Estimated by a model fitted to DFT

- monoclinic HfO2, K at an interstitial site next to a single In atom replacing Hf: surrogate HSE06 binding energy (Fermi level at mid-gap) 0.54 eV